Estimated by a model fitted to DFT

## LaTaO4 (001) (P21/c)/GeO2 (10-10) (P3121) interface
ML-estimated r²SCAN+rVV10 results
work of separation: 1.96 J/m²

## TaNi2 (001) (I4/mmm)/Sc3InN (110) (Pm-3m) interface
ML-estimated r²SCAN+rVV10 results
work of separation: 2.94 J/m²

## Co2Si (001) (Pnma)/HfS2 (0001) (P-3m1) interface
ML-estimated r²SCAN+rVV10 results
remark: this method failed a lab check: work of separation
work of separation: 0.96 J/m²

## YAlO3 (110) (Pnma)/LiTa3O8 (010) (C2/c) interface
ML-estimated r²SCAN+rVV10 results
work of separation: 2.37 J/m²

## Fd-3m LuRh2(110) on R-3m LiPb(10-11)
ML-estimated r²SCAN+rVV10 results
work of separation: 2.58 J/m²

## CoPt (100) (P4/mmm)/GdAlO3 (001) (Pnma) interface
ML-estimated r²SCAN+rVV10 results
remark: this method failed a lab check: work of separation
work of separation: 2.22 J/m²

## Cmcm ZrSi(001) on Im-3m W(110)
ML-estimated r²SCAN+rVV10 results
work of separation: 4.22 J/m²

## TaTe4 (100) (P4/mcc)/Ba2ZrO4 (001) (I4/mmm) interface
ML-estimated r²SCAN+rVV10 results
remark: this method failed a lab check: work of separation
work of separation: 0.41 J/m²

## SrP (10-10) (P-62m)/CaSnF6 (01-12) (R-3) interface
ML-estimated r²SCAN+rVV10 results
work of separation: 1.01 J/m²

## HgF2 (111) (Fm-3m)/Y2Si2O7 (110) (C2/m) interface
ML-estimated r²SCAN+rVV10 results
work of separation: 1.51 J/m²

## Pt (111) in contact with zircon-type HfSiO4 (100)
ML-estimated r²SCAN+rVV10 results
remark: this method failed a lab check: a work of adhesion's change between two substrates
work of separation: 1.03 J/m²

## SrMg (100) (Pm-3m)/MgAu (100) (Pm-3m) interface
ML-estimated r²SCAN+rVV10 results
work of separation: 2.43 J/m²

## P63/mmc Ti3Al(10-10) on R-3m B13C2(01-15)
ML-estimated r²SCAN+rVV10 results
work of separation: 5.48 J/m²

## NiB (111) (Cmcm)/SnO2 (100) (P42/mnm) interface
ML-estimated r²SCAN+rVV10 results
remark: this method failed a lab check: work of separation
work of separation: 1.53 J/m²

## TiSi2 (021) (Cmcm)/PtCoO2 (01-12) (R-3m) interface
ML-estimated r²SCAN+rVV10 results
work of separation: 2.49 J/m²

## YB4 (100) (P4/mbm)/K2PtCl4 (100) (P4/mmm) interface
ML-estimated r²SCAN+rVV10 results
remark: this method failed a lab check: work of separation
work of separation: 0.72 J/m²

## I4/mmm Na4OI2(001) on Pmna PdP2O6(010)
ML-estimated r²SCAN+rVV10 results
work of separation: 0.32 J/m²

## Hf (0001) (P63/mmc)/TaO2 (101) (P42/mnm) interface
ML-estimated r²SCAN+rVV10 results
work of separation: 3.55 J/m²

## HfH2 (101) (I4/mmm)/HfSi2 (001) (Cmcm) interface
ML-estimated r²SCAN+rVV10 results
work of separation: 2.41 J/m²

## Pm-3m RuAl(100) on I4/mcm Ta2B(101)
ML-estimated r²SCAN+rVV10 results
work of separation: 6.74 J/m²

## TiTe2 (0001) (P-3m1)/RbNdS2 (0001) (R-3m) interface
ML-estimated r²SCAN+rVV10 results
remark: this method failed a lab check: work of separation
work of separation: 0.28 J/m²

## Co (0001) in contact with ilmenite-type MgTiO3 (10−14)
ML-estimated r²SCAN+rVV10 results
remark: this method failed a lab check: a work of adhesion's change between two substrates
work of separation: 1.21 J/m²

## PrMg (110) (Pm-3m)/ScNi2 (110) (Fd-3m) interface
ML-estimated r²SCAN+rVV10 results
work of separation: 2.99 J/m²

## W2C (101) (Pbcn)/Rb2PbCl6 (111) (Fm-3m) interface
ML-estimated r²SCAN+rVV10 results
remark: this method failed a lab check: work of separation
work of separation: 2.59 J/m²

## Ta2Se (001) (P4/nmm)/Cu3Sn (001) (Pmmn) interface
ML-estimated r²SCAN+rVV10 results
work of separation: 0.58 J/m²

## RuO2 (100) (P42/mnm)/Ga2Se3 (010) (Cc) interface
ML-estimated r²SCAN+rVV10 results
remark: this method failed a lab check: work of separation
work of separation: 0.73 J/m²

## Rh2P (100) (Fm-3m)/Sc5Si3 (10-10) (P63/mcm) interface
ML-estimated r²SCAN+rVV10 results
work of separation: 4.76 J/m²

## Pm-3m TiRe(100) on Fm-3m K2O(111)
ML-estimated r²SCAN+rVV10 results
remark: this method failed a lab check: work of separation
work of separation: 0.69 J/m²

## IrO2 (110) (P42/mnm)/AuSn4 (010) (Ccce) interface
ML-estimated r²SCAN+rVV10 results
work of separation: 2.07 J/m²

## MgB7 (011) (Imma)/CuRhO2 (10-14) (R-3m) interface
ML-estimated r²SCAN+rVV10 results
work of separation: 3.6 J/m²

## SiTe2 (01-11) (P-3m1)/MoO2 (101) (P42/mnm) interface
ML-estimated r²SCAN+rVV10 results
work of separation: 1.14 J/m²

## LaAsTe (101) (Pnma)/BiF3 (010) (Pnma) interface
ML-estimated r²SCAN+rVV10 results
work of separation: 0.85 J/m²